- Rb5Hf3V2Se10 (I4mm): ML-r²SCAN+rVV10 bulk elastic modulus 43 GPa
- Gd3Mg3In2Ga3 (I-4m2): ML-r2SCAN bulk elastic modulus 60 GPa